{"compound": "junction between GaAs0.5P0.5 and Ga0.3125In0.6875P grown on GaAs(001)", "method": "ML-HSE06 + SOC", "remark": "this method failed a lab check", "VBM of GaP0.5As0.5 relative to In0.6875Ga0.3125P [eV]": 0.2}